ML-r²SCAN predicts that hexagonal HfMgTiSi4Te (P-6m2) has an imaginary part of the dielectric constant at a wavelength of 633 nm of 18.6.

ML-r²SCAN+U+rVV10 gives monoclinic neptunium vanadium iodide (Np2VI8) (C2/m) a SOC-corrected formation energy of -1.13 eV atom⁻¹.

ML-r²SCAN+U gives Sr3VO5 (Pnma) a Debye temperature θD from the average phonon frequency of 564 K.

ML-r²SCAN predicts that monoclinic Ba-Ir-Sn compound Ba8Ir2Sn (C2/m) has a degree of spin polarisation at the Fermi energy of 2 %.

ML-r²SCAN gives orthorhombic Ca-Co-Cu compound CaCo2Cu3 (Cmcm) a maximum ρλ over the transport axes of 34.8 ×10⁻¹⁶ Ω m².

ML-r²SCAN predicts that triclinic CaLa3Co2NiSb3O15 (P-1) has an estimated lowest direct bandgap of 1.43 eV.

ML-r²SCAN predicts that hexagonal La-Zn-Sn compound La6ZnSn2 (P-62m) has a negative ratio of transverse to axial strain of 0.289.

ML-r²SCAN+U predicts that orthorhombic Be2SbO4 (Cmce) has a net magnetization of 0.000 μB/atom.

ML-r²SCAN predicts that Co2Rh4GaF (P4/mmm) has a density of states at the Fermi level of 0.545 per eV per atom.

ML-r²SCAN predicts that SrRu3Sn6 (Cmcm) has a plasmonic quality factor −ε1/ε2 at 633 nm of 0.00.

ML-r²SCAN predicts that orthorhombic magnesium indium nitride (Mg2InN) (Cmcm) has an average interband dielectric loss factor ε″ over the 800–2500 nm band of 19.2.

ML-r²SCAN predicts that monoclinic lutetium nickel carbide (LuNiC2) (Cm) has an elastic stiffness C13 of 93 GPa.